Estimates for ideal, clean interfaces

Calculations on SrTl(110) on top of Au(110) with surrogate r2SCAN+rVV10 yield an interface separation energy of 2.46 J/m2.

With surrogate r2SCAN+rVV10, we obtain for ZrGe(010) on top of ZrSiS(001) an interface separation energy of 1.37 J/m2.